tetragonal Pt<sub>12</sub>Ga<sub>3</sub>Ge (space group P4/mmm) / ML-r²SCAN / estimated band gap 0.00 eV
orthorhombic Li<sub>3</sub>AlSiO<sub>5</sub> (space group Pna2<sub>1</sub>) / ML-r²SCANh / estimated band gap 6.82 eV